Neural-network predictions (not first-principles results).

Formula & Space group & Case & Method & Remark & Result \\
\hline
Sr3In2S6 & C2/c & S vacancy & ML-hybrid DFT (HSE06) & further charges may be stable & acceptor ionization energy (0/−1) 2.89 eV \\
thorium aluminum bismuth oxide ThAlBiO₅ & P2₁2₁2₁ & - & ML-DFT (r2SCAN) & - & electronic part of the relative permittivity (ε_el) 4.70 \\
Ca₄MgAl₂Pd₅Pb₄(105) & I4/mmm & - & ML-DFT (r2SCAN) & - & work function φ 3.60 eV \\
barium palladium silicide BaPd₂Si₂ & Cmcm & (001) face & ML-DFT (r2SCAN) & - & work function φ 1.46 eV \\
Fm3̄m NaF(100)/P6₃/m LaBr₃(101̄1) heterostructure & - & - & ML-r2SCAN+rVV10 with HSE06 band edges & - & ΔE_v (film relative to the substrate) -1.03 eV \\
Sr₃Pt₂In₄ intermetallic & P4₂/nnm & - & ML-DFT (r2SCAN) & - & predicted band gap 0.00 eV \\
barium thulium bismuth oxide Ba₃Tm₆Bi₂O₁₅ & I4̄2m & - & ML-hybrid DFT (HSE06) & - & electronic part of the relative permittivity (ε_el) 4.26 \\
zinc platinum oxide ZnPtO₃ & Cmmm & - & ML-r2SCAN, averaged at 300 K, over all directions & - & average hole effective mass 1.71 m0 \\
Cs₅Rb₅BeCu₃As₅ & P2₁/m & - & ML-hybrid DFT (HSE06) & - & electronic part of the relative permittivity (ε_el) 5.20 \\
magnesium selenide MgSe & R3̄m & - & ML-hybrid DFT (HSE06) & - & electronic part of the relative permittivity (ε_el) 4.83 \\
LiBaAs & P-6m2 & C on As's site, in the growth that favours it most & ML-r2SCAN+rVV10 with HSE06 band edges & further charges may be stable & formation energy for E_F in the middle of the band gap 2.90 eV \\
TiS₂/1L-BiOI & - & - & ML-r2SCAN+rVV10 with HSE06 band edges & this method failed a lab check & φ_Bn 1.06 eV \\
cubic double perovskite Ba₂ZnWO₆ & - & neutral vacant O site (VO), O-rich & ML-DFT (r2SCAN) & - & defect formation energy 5.60 eV \\
amorphous La₀.₅₂Hf₀.₃₂Al₀.₁₆O₁.₁₃N₀.₃₆ & - & - & ML-r2SCAN+rVV10 & a learned potential made the glass & formation energy -3.13 eV atom⁻¹ \\
Sr2Co5B4 & Fmmm & (101) surface & ML-r2SCAN+rVV10 & - & work function φ 3.19 eV \\
Fm3̄m SrO(100)/R3̄m NaN₃(011̄2) heterostructure & - & - & ML-r2SCAN+rVV10 with HSE06 band edges & - & ΔE_v (film relative to the substrate) 1.01 eV \\